Estimated by a model fitted to DFT

tetragonal WB (001)/B3 AlSb (100) by ML-estimated r2SCAN+rVV10 (remark: this method failed a lab check: work of separation) => interfacial work of separation 1.83 J/m²
P6/mmm YSi2(11-20) on P63/mmc PtSn(10-10) by ML-estimated r2SCAN+rVV10 => interfacial work of separation 1.2 J/m²
I4/mmm In(101) on Fddd Ag2SO4(001) by ML-estimated r2SCAN+rVV10 (remark: this method failed a lab check: work of separation) => interfacial work of separation 0.88 J/m²
Pnma NdRhO3(011) on I41/amd YPO4(110) by ML-estimated r2SCAN+rVV10 => interfacial work of separation 1.47 J/m²
cubic TaC (100)/cubic Tl₂PtCl₆ (100) by ML-estimated r2SCAN+rVV10 (remark: this method failed a lab check: work of separation) => interfacial work of separation 0.58 J/m²
orthorhombic LaScO₃ (001)/cubic ZrOS (110) by ML-estimated r2SCAN+rVV10 => interfacial work of separation 1.91 J/m²
cubic CdTe (111)B/orthorhombic RbO (011) by ML-estimated r2SCAN+rVV10 => interfacial work of separation 0.56 J/m²
trigonal Ti₂O (0001)/1:2 ordered perovskite Ba₃MgNb₂O₉ (0001) by ML-estimated r2SCAN+rVV10 (remark: this method failed a lab check: work of separation) => interfacial work of separation 2.25 J/m²